Output of a DFT surrogate for materials that may not exist (not calculations).

formula  space group  method  atomic volume [A^3/atom]
Ni4Mn  I4/mmm  ML-r2SCAN+rVV10  11.0
Sr3ZnSe4  P4/mmm  ML-r2SCAN+rVV10  28.2
Pt2La  I4/mmm  ML-r²SCAN  21.1
GdPt5Ge2  I4/mmm  ML-r²SCAN  17.2
Ba3MgU2N7  P-42m  ML-PBEsol  16.9
Ba2Zn4ZrGe3  P-4m2  ML-r²SCAN  22.6
Ti5O4N  Cmmm  ML-r²SCAN  10.12
NbO(AsO4)  P4/nmm  ML-HSE06  13.6
La16Sn32Pt3Au  I4/mmm  ML-r²SCAN  28.2
LiBa2TeS6  I4/m  ML-r²SCAN  24.5
Sr3Be4Hg2As6  Cm  ML-r2SCAN+rVV10  21.1
Cu3AuGa  C2/m  ML-r²SCAN  13.5